A fitted model's guesses for known or invented materials

ML-r2SCAN run on Sc5NiGa4 (space group P4/mmm, no. 123) finished: Drude plasma frequency = 3.45 eV
ML-r2SCAN run on amorphous Zr53Nb27Ta20 oxide (remark: a learned potential made the glass) finished: static dielectric constant ε0 = 22.5
ML-DD-RSH-CAM run on GdGe26Si26P (space group R3m, no. 160), silicon antisite on the gadolinium site (Si_Gd) (remark: further charges may be stable) finished: (1+/0) thermodynamic transition level above the valence band edge = 0.63 eV
ML-r²SCAN+rVV10 with HSE06 band edges run on cubic Li2Se (110)/orthorhombic Gd3NbO7 (100) interface (remark: 4f levels left out) finished: valence band discontinuity ΔEv (positive if higher in Li2Se) = 2.03 eV